tetragonal chromium molybdenum oxide CrMoO6 in P4_1, O self-interstitial; ML-r2SCAN with HSE06 band edges (remark: further charges may be stable); transition level ε(+/0) measured from the VBM 1.86 eV
monoclinic RbBS3 in P2_1/c, substitutional Os impurity at the S site; ML-r2SCAN with HSE06 band edges (remark: further charges may be stable); transition level ε(+/0) measured from the VBM 0.98 eV
monoclinic WBaTeO5F2 in P2_1/c, F-site vacancy; ML-HSE06 (remark: further charges may be stable); transition level ε(+/0) measured from the VBM 3.57 eV
monoclinic gallium niobium oxide GaNbO4 in C2/m, substitutional Si impurity at the Ga site; ML-r2SCAN with HSE06 band edges (remark: further charges may be stable); transition level ε(+/0) measured from the VBM 4.46 eV
rhombohedral Ca4N2HBr in R-3m, Ca self-interstitial; ML-r2SCAN with HSE06 band edges (remark: further charges may be stable); transition level ε(+/0) measured from the VBM 2.96 eV
orthorhombic barium strontium oxide Ba2SrO3 in Immm, substitutional La impurity at the Sr site; ML-r2SCAN with HSE06 band edges (remark: further charges may be stable); transition level ε(+/0) measured from the VBM 3.53 eV
monoclinic hafnium selenide HfSe3 in P2_1/m, substitutional As impurity at the Se site; ML-DD-RSH-CAM (remark: further charges may be stable); transition level ε(+/0) measured from the VBM 0.15 eV
tetragonal Mg3BN3 in P4/mmm, substitutional Al impurity at the Mg site; ML-r2SCAN with HSE06 band edges (remark: further charges may be stable); transition level ε(+/0) measured from the VBM 1.17 eV
orthorhombic barium beryllium hydride BaBeH4 in Pnma, H-site vacancy; ML-r2SCAN with HSE06 band edges (remark: further charges may be stable); transition level ε(+/0) measured from the VBM 3.29 eV
triclinic niobium selenide Nb2Se9 in P-1, substitutional Sb impurity at the Se site; ML-r2SCAN+rVV10 with HSE06 band edges (remark: further charges may be stable); transition level ε(+/0) measured from the VBM 0.21 eV
tetragonal Cu2SrSiO4 in I-42m, Cu self-interstitial; ML-HSE06 (remark: further charges may be stable); transition level ε(+/0) measured from the VBM 2.03 eV
cubic barium zirconium oxide BaZrO3 in Pm-3m, substitutional Nb impurity at the Zr site; ML-HSE06 (remark: further charges may be stable); transition level ε(+/0) measured from the VBM 3.82 eV